Estimated by a model fitted to DFT

crystal & method & remark & interfacial work of separation [J/m^2] \\
\hline
hexagonal Mg (0001) on a cubic Si (111) substrate & ML-estimated r2SCAN+rVV10 & this method failed a lab check: work of separation & 2.06 \\
tetragonal ZrSiSe (001) on a hexagonal WC (10-10) substrate & ML-estimated r2SCAN+rVV10 & - & 0.42 \\
C15 PrPt$_2$ (111) on a fcc Cu (100) substrate & ML-estimated r2SCAN+rVV10 & - & 2.88 \\
V (110)/MoO$_2$ (100) (tugarinovite type) stack & ML-estimated r2SCAN+rVV10 & this method has passed no lab check, and failed one on pairs that react & 3.95 \\